trigonal intermetallic MnRh₁₂Au₈In₃ (space group P3m1) by ML-DFT (r2SCAN) -> magnetisation 0.01 T